tetragonal FInK2O10Si4 (No. 87) by ML-r2SCAN => stiffness matrix element C13 41 GPa
orthorhombic Ge4Pd (No. 68) by ML-r2SCAN => Debye temperature T_D 297 K
tetragonal AsCaLi (No. 129) by ML-HSE06 => refractive index n 2.7
tetragonal AlPtRhSi (No. 99) by ML-r2SCAN => reflectance (λ = 633 nm) 49 %
(0 1 1) orthorhombic BaGe2S8Se4Sr surface (No. 64) by ML-r2SCAN => predicted electronic band gap of the surface 1.4 eV
monoclinic BaPbSb (No. 11) by ML-r2SCAN+rVV10 => real part of the dielectric function at 633 nm 8
rhombohedral Al6Ca3Ce6TlZn2 (No. 166) by ML-r2SCAN => reflectance (λ = 633 nm) 57 %
hexagonal BN(0001) on a cubic Ag2O(110) substrate, lattice match 2 by ML-r2SCAN+rVV10 with HSE06 band edges => conduction band offset ΔE_c (positive if lower in the substrate) 2.6 eV